Machine-learning estimates, not calculations

| crystal | symmetry | case | functional | result |
|---|---|---|---|---|
| 4H-SiC | #186 | vanadium-on-silicon substitution paired with nickel in an interstitial position | ML-HSE06 hybrid DFT | binding energy (positive if they attract) (vanadium_Si(-1) + Ni_i(0) → vanadium_Si–Ni_i(-1)) 0.72 eV |
| θ-Al2O3 | - | S_O-K_i pair | ML-predicted HSE06 | pair binding energy (S_O(0) + K_i(-1) → S_O–K_i(-1)) 0.55 eV |
| wurtzite GaN | - | Lu on Ga's site next to interstitial N | ML-HSE06 | binding energy of the +1 complex 0.08 eV |
| monoclinic HfO2 | - | Ti replacing a Hf atom next to interstitial Mn | ML-HSE06 | charge-conserving binding energy for Ti_Hf(0) + Mn_i(+4) → Ti_Hf–Mn_i(+4) 0.58 eV |
| β-Ga2O3 | - | complex of one Mo atom in place of a host Ga atom and O at an interstitial site at nearest-neighbour separation | ML-HSE06 | binding energy (attraction positive) for Mo_Ga(0) + O_i(0) → Mo_Ga–O_i(0) 1.49 eV |
| silicon | - | Bi on Si's site next to Li on Si's site | surrogate HSE06 | energy released by the reaction Bi_Si(+1) + Li_Si(-1) → Bi_Si–Li_Si(0) 1.19 eV |